{"formula": "Cr2TiZn9", "sg": "P4/mmm", "xc": "ML-r²SCAN", "Debye temp. [K]": 387}
{"formula": "Sc3TlAl3Sn2", "sg": "P-62m", "xc": "ML-r²SCAN", "Debye temp. [K]": 283}
{"formula": "Ba2Nb5S9", "sg": "P4/mmm", "xc": "ML-r²SCAN", "Debye temp. [K]": 394}
{"formula": "Ca2NiZn", "sg": "Amm2", "xc": "ML-r²SCAN", "Debye temp. [K]": 272}